Crystal, Space group, Theory, E_ZPE [meV atom⁻¹]
Li2SiS3, Cc, ML-DFT (r2SCAN), 54
Ba2Sb2Ti2OF2, I4/mmm, ML-DFT (r2SCAN), 34
ordered VZn0.5Cd0.5CrS4, Imma, ML-DFT (r2SCAN), 43
Cd3In8Ga4Te3P12, C2/c, ML-r²SCAN+rVV10, 35
AlPdTe4 (aluminum palladium telluride), P2/m, ML-r²SCAN+rVV10, 24
In4Ga2Fe3Co6 intermetallic, R3m, ML-DFT (r2SCAN), 31
Ba2(CO3)F2, Pbcn, ML-DFT (r2SCAN), 71
RbTlCO3, C2/m, ML-r²SCAN+U, 76
Zr5Al2 intermetallic, R-3m, ML-DFT (r2SCAN), 31
ordered GdTlTe0.5Se0.5S, P1, ML-r²SCAN+rVV10, 21
BaCd7InF19 (barium cadmium indium fluoride), Pbcn, ML-DFT (r2SCAN), 42
Ba2Ta5O9, P4/mmm, ML-DFT (r2SCAN), 57
AgCr2S4 (silver chromium sulfide), Fd-3m, ML-r²SCAN+rVV10, 41
ZnTiV2O8 (zinc titanium vanadium oxide), Fmm2, ML-DFT (r2SCAN), 73
CoPdGe2O6, Cmmm, ML-r²SCAN+U, 73
Mg6Ti3Ir4Pt2Au3, P2/c, ML-DFT (r2SCAN), 32
LiTb7Bi15Cl7O30, P4/mmm, ML-DFT (r2SCAN), 48
Li2Cu(CO3)2, P21/c, ML-DFT (r2SCAN), 103
K3AuTe, Cmcm, ML-DFT (r2SCAN), 15
La2InBiH (lanthanum indium bismuth hydride), P21/m, ML-r²SCAN+rVV10, 39
P2S3, Pmn21, ML-r²SCAN+rVV10, 50
Ag2MgGeS4, I-4, ML-DFT (r2SCAN), 37
La2NiScO6 (lanthanum nickel scandium oxide), P21/c, ML-r²SCAN+U, 59
La3As2PSe6S6, Pm, ML-r²SCAN+rVV10, 33
Bi12NiO20 (bismuth nickel oxide), C2, ML-r²SCAN+U, 47
InHf3F15, R-3c, ML-DFT (r2SCAN), 54
Pd3Al2S6 (palladium aluminum sulfide), I222, ML-r²SCAN+rVV10, 47
Nb4MnP (niobium manganese phosphide), C2/c, ML-DFT (r2SCAN), 37
Fr2Hf3OF12, R-3m, ML-DFT (r2SCAN), 50
Rb2Ti2NiSnI6Cl6, Pba2, ML-r²SCAN+U+rVV10, 23
K2YBO6, R-3, ML-DFT (r2SCAN), 72
GeV16Si7O56, R-3, ML-DFT (r2SCAN), 85